Every entry in this file is a machine-learned estimate of what the listed functional would return, not a calculated or measured result. Some random noise has been added.

Evaluating the neutral binding energy (referenced to the two isolated neutral defects, positive if pairing is favoured) for the nearest-neighbour configuration of an extra H atom between lattice sites and Cu substituting for Be in BeO (P63mc) with ML-predicted HSE06 gives about 6.00 eV.
Applied to the Sn(100)/Hf-ended SrHfO3(101) (orthorhombic perovskite structure) interface after the addition of 3.0 N atoms per square nanometre (remark: this method failed a lab check: a work of adhesion's change between two substrates), ML-predicted r2SCAN+rVV10 gives the film-substrate work of separation (including relaxation, with the impurity remaining on the surface where it is more stable) as 0.8 J/m².
We consider the V_As defect directly beside Au at an interstitial site in InGaAs2, for which the ML-predicted HSE06 binding energy (drop in energy from two distant neutral defects to one neutral pair) is about 2.4 eV.
The ML-predicted HSE06 result for the defect-pair binding energy of a defect pair in HfO2 (P21/c) with Li on the Hf sublattice next to a vacancy on the Hf sublattice (remark: all defects neutral) is about 0.32 eV.
